Estimated by a model fitted to DFT

compound; case; theory; long-range migration barrier [eV]
HfSiO4; Mn_int, q = +3, zircon-type; estimated r2SCAN; 0.71